* Al2Sn2Se7 (space group C2/c): ML-r2SCAN atomic volume 29.1 Å^3/atom
* V3Sn4Hg3Pt (space group Cm, No. 8): ML-PBEsol atomic volume 20.7 Å^3/atom
* Cu3Pd8 (space group P-62m, No. 189): ML-r2SCAN atomic volume 14.1 Å^3/atom
* Ca2Y4ZnSn3 (space group P-4m2): ML-r2SCAN atomic volume 28.5 Å^3/atom
* Hf12W16C19 (space group R3m): ML-r2SCAN atomic volume 12.4 Å^3/atom
* La4Pt3 (space group I4/mmm, No. 139): ML-r2SCAN atomic volume 28.6 Å^3/atom
* ordered CeP3Se4.5S0.5 (space group Cmcm, No. 63): ML-r2SCAN+rVV10 atomic volume 26.6 Å^3/atom
* Zr2RhPtCuSn2 (space group R3m, No. 160): ML-r2SCAN+rVV10 atomic volume 18.8 Å^3/atom